Within ML-r²SCAN with HSE06 band edges, the LuB2/GaN(000-1) metal-semiconductor junction (remark: this method failed a lab check) is found to have a Schottky barrier to the conduction band of -0.40 eV. Within ML-r2SCAN, Lu3Ir deposited on a-HfO2 (remark: a learned potential made the glass) is found to have a work of adhesion Wad for rigid separation of 3.57 J/m². VMn3Rh4 (Pmmm) was studied in ML-r2SCAN, where its Drude plasma energy ħΩ_p equals 3.52 eV. the MgIr2/SiGe(100) metal-semiconductor junction was studied in ML-r²SCAN with HSE06 band edges (remark: this method failed a lab check), where its Schottky barrier to the conduction band equals 0.70 eV. Within ML-r2SCAN, Mg4AuZn3 (R-3m) is found to have an estimated electronic band gap of 0.00 eV. Fe4Bi6Pd10O35 (P4/mmm) was studied in ML-r2SCAN, where its bulk modulus B0 equals 180 GPa. Within ML-HSE06, Co on Si's site in Cu2HgSiSe4 (Pmn21) (remark: further charges may be stable) is found to have a (0/+1) donor level above the valence band of 0.01 eV. A zinc-on-sulfur antisite defect in zinc bismuth sulfide (ZnBi2S4) (Fd-3m) was studied in ML-HSE06 (remark: further charges may be stable), where its (0/+1) donor level above the valence band equals 1.37 eV. the a-SiO2/a-HfO2 interface with Sr–Ce oxide interlayer (cation ratio 75:25) was studied in ML-r2SCAN (remark: a learned potential made the glass; this method failed a lab check; the HfO2 is largely crystalline), where its gate threshold voltage shift equals -0.912 V. P63/mmc Zr(0001) on Fm-3m Co2MnSi(111), fit 4 was studied in ML-r²SCAN+rVV10 (remark: this method failed a lab check), where its W_sep equals 4.69 J/m². Within ML-r2SCAN, La15HgSb3Te16Se2 (Cm) is found to have a bulk modulus B0 of 46.1 GPa. yttrium scandium indium oxide (Y2ScInO6) (P21/c) was studied in ML-r2SCAN (remark: without LO-TO splitting), where its ω_max(Γ) equals 653 cm^-1.